| compound | space group | theory | n(589 nm) |
|---|---|---|---|
| AlGaAsPO8 | P-1 | ML-r²SCAN+rVV10 shifted to the HSE06 gap | 1.73 |
| trigonal InPSb2O8 | P-3m1 | ML-r²SCAN+U shifted to the HSE06 gap | 1.98 |
| orthorhombic AgCu2F5 | Cmcm | ML-r²SCAN shifted to the HSE06 gap | 1.75 |
| monoclinic K4BiAsCl2 | P2 | ML-r²SCAN shifted to the HSE06 gap with spin–orbit coupling | 2.46 |
| K2ZrI4F2 | C2/m | ML-r²SCAN+rVV10 shifted to the HSE06 gap | 2.08 |
| triclinic C13H13FN2O | P-1 | ML-r²SCAN+rVV10 shifted to the HSE06 gap | 1.85 |
| trigonal KNaThCl6 | P-31c | ML-r²SCAN+rVV10 shifted to the HSE06 gap | 1.64 |
| triclinic Tl2Ra4O7 | P-1 | ML-r²SCAN shifted to the HSE06 gap | 2.27 |
| CuCr2O4 | Pnma | ML-r²SCAN+U shifted to the HSE06 gap | 2.49 |
| rhombohedral ordered CsI0.5Br0.5 | R-3m | ML-r²SCAN shifted to the HSE06 gap with spin–orbit coupling | 1.69 |
| CuIn2S4 | P2/m | ML-r²SCAN shifted to the HSE06 gap | 2.55 |
| triclinic Bi2MnGe2O7 | P-1 | ML-r²SCAN+U shifted to the HSE06 gap | 2.13 |